Values estimated by a neural network

We ran ML-r²SCAN with HSE06's shift on amorphous Zr63Si37 oxide (remark: a learned potential made the glass; this method failed a lab check) and found that its predicted Tauc gap is 5.39 eV.

We ran ML-r²SCAN with HSE06's shift on amorphous Si67Ge33 oxide (remark: a learned potential made the glass; this method failed a lab check) and found that its predicted Tauc gap is 5.90 eV.